Estimates, from a fitted model

Columns: ML-estimated heat of formation [eV/atom]; ML-estimated volume per atom V₀ [Å³]
NpI4 -1.12 40
ThRu5 -0.09 16.6
radium chloride (RaCl2) -2.93 32
calcium uranate (CaUO4) -3.44 13.3
URhO4 -2.50 12.2
U2TiH4O10 -2.47 12.4
plutonium disulfide (PuS2) -1.86 21
USn -0.32 27